Formula & Symmetry & Case & Theory & Remark & Result \\
\hline
Bi₃Ir (101) & Pnma & - & ML-RPBE & - & OH adsorption energy (RPBE) 0.35 eV \\
In₇Cu₁₆BO₃₂ & C2 & - & ML-HSE06, on the structure from r2SCAN+U & - & electronic dielectric constant 6.71 \\
amorphous Tb₂O₃/ML MoS₂ interface & - & - & ML-r2SCAN with hybrid band edges & a learned potential made the glass; this method failed a lab check; 4f levels left out & conduction band offset (Tb₂O₃ relative to MoS₂) 3.25 eV \\
Al & Fm-3m & dilute Mn solute & ML-DFT (r2SCAN) & - & solution energy relative to the elemental solute -0.61 eV \\
anticotunnite Li₂O & - & Li vacancy defect & ML-r2SCAN with HSE06 band edges & further charges may be stable & E(0/−1) - E_VBM 1.25 eV \\
V₂Ta₂Zr₃Th₄N₁₃ & P321 & - & ML-DFT (r2SCAN) & - & predicted band gap Eg 0.00 eV \\
C₂₁H₁₂ (11-20) & R3c & - & ML-r2SCAN+rVV10 & - & surface energy γ 0.15 J/m2 \\
interface of Hg₀.₂₅Mg₀.₇₅Se₀.₇₅Te₀.₂₅ with InₓGa₁₋ₓAs (x = 0.875) (substrate: InP(001)) & - & - & ML-HSE06 + spin-orbit coupling & this method failed a lab check & VBM of Hg₀.₂₅Mg₀.₇₅Se₀.₇₅Te₀.₂₅ relative to In₀.₈₇₅Ga₀.₁₂₅As -0.78 eV \\
BL TiVSe₄ & - & - & ML-r2SCAN+rVV10 & this method failed a lab check & separation energy per unit area 0.349 J/m2 \\
CoSn on amorphous SiO2 & - & - & ML-DFT (r2SCAN) & a learned potential made the glass; this method failed a lab check & gate electrode EWF 4.34 eV \\
PtAl₂ in contact with Si(111), with interfacial B & - & - & ML-DFT (r2SCAN) & - & interface energy per unit area 0.95 J/m2 \\
WMgN₂ & P2₁3 & W–N antisite pair, charge: 0 & ML-DFT (r2SCAN) & - & antisite pair formation energy (nearby sites) 11.38 eV \\